Q: What does ML-HSE06 give for Zn3Fe4P21Ru4 in Pm?
A: The estimated bandgap is 0.06 eV.

Q: What does ML-HSE06 give for Ag5O2(AsO4)2 in P-1?
A: The estimated bandgap is 1.00 eV.

Task: estimate the ML-HSE06 result for RbKO in R3m.
Answer: estimated bandgap 2.71 eV

Task: estimate the ML-HSE06 result for Ga2HfO5 in R3m.
Answer: estimated bandgap 4.71 eV

Task: estimate the ML-HSE06 result for Hf4MnTl6S11 in R-3m.
Answer: estimated bandgap 0.81 eV

Task: estimate the ML-GW (G0W0@r²SCAN) result for Cs2AgAuBr6 in I4/mmm.
Answer: estimated bandgap 0.95 eV

Task: estimate the ML-HSE06 result for RaCaTiO4 in Cmcm.
Answer: estimated bandgap 4.30 eV

Task: estimate the ML-HSE06 result for Na9Al3H12Cl8 in Ama2.
Answer: estimated bandgap 5.46 eV

Task: estimate the ML-HSE06 result for Sc2WN4 in Pmma.
Answer: estimated bandgap 1.58 eV

Task: estimate the ML-GW (G0W0@r²SCAN) result for Cs2NaMoF6 in Fm-3m.
Answer: estimated bandgap 6.25 eV

Q: What does ML-GW (G0W0@r²SCAN) give for Ta2GaFeO8 in Pm?
A: The estimated bandgap is 3.19 eV.

Q: What does ML-HSE06 give for SrAg(SO4)2 in P-1?
A: The estimated bandgap is 2.05 eV.

Q: What does ML-HSE06 give for Ag8TeS3O4 in Pm?
A: The estimated bandgap is 0.83 eV.

Task: estimate the ML-HSE06 result for FrNaSm2O4 in P63/mmc (remark: 4f levels left out).
Answer: estimated bandgap 4.63 eV

Q: What does ML-GW (G0W0@r²SCAN) give for InLa3N4 in P-43m?
A: The estimated bandgap is 1.80 eV.

Task: estimate the ML-HSE06 result for Ag6TiCl12 in I212121.
Answer: estimated bandgap 0.00 eV

Task: estimate the ML-DD-RSH-CAM with spin-orbit coupling result for ZnGa10O16 in R3m.
Answer: estimated bandgap 5.54 eV

Task: estimate the ML-HSE06 result for Al2Tl3Se5S6 in C2/m.
Answer: estimated bandgap 1.17 eV

Q: What does ML-HSE06 give for Mg28Al4As6S25 in P2_1/c?
A: The estimated bandgap is 2.55 eV.

Q: What does ML-HSE06 give for NiGa2SnO6 in R3?
A: The estimated bandgap is 3.58 eV.

Q: What does ML-HSE06 give for NaCa11Y6 in P4/nmm?
A: The estimated bandgap is 0.00 eV.

Q: What does ML-HSE06 give for Dy3Co9C11 in Pnma (remark: 4f levels left out)?
A: The estimated bandgap is 0.00 eV.

Q: What does ML-DD-RSH-CAM with spin-orbit coupling give for FeGa8Si7O28 in P1?
A: The estimated bandgap is 4.47 eV.

Task: estimate the ML-DD-RSH-CAM with spin-orbit coupling result for YGaSe3 in Pm.
Answer: estimated bandgap 2.28 eV